Learned estimates of DFT results for materials that may not exist (not simulated directly).

With ML-r²SCAN+rVV10, we obtain for the Pm-3m Cu3Au (100)/P-4m2 Si3Ge (112) [diamond structure (110)] interface (remark: this method failed a lab check) an interface separation energy of 2.93 J/m^2. With ML-r²SCAN+rVV10, we obtain for Ta3OI4Cl3 [P3m1] an estimated band gap E_g of 1.05 eV. With ML-r²SCAN with HSE06's shift, we obtain for amorphous Si0.71Ge0.18Mg0.11O1.89 (remark: a learned potential made the glass; this method failed a lab check) an estimated E_Tauc of 5.68 eV. With ML-r²SCAN, we obtain for Sr14Ca21Y2Mg3Si32 [P21/c] a ΔE_f of -0.57 eV/atom.